## amorphous C42Si38H9N11 at 1.980 g/cm³
ML-r2SCAN+rVV10 results
remark: a learned potential made the glass; the potential biases the coordination
⟨CN⟩: 3.6

## Ba3Mg4Ag2 [C2/m]
ML-r²SCAN results
hyperbolic spectral bandwidth Δ(ħω): 0.000 eV

## diamond(110) with a Ru overlayer
ML-r2SCAN with HSE06 band edges results
remark: this method failed a lab check
hole injection barrier: 1.00 eV

## intermetallic YPt2Co4 [P42/mnm, no. 136]
ML-r²SCAN results
reflectance (λ = 550 nm): 59.0 %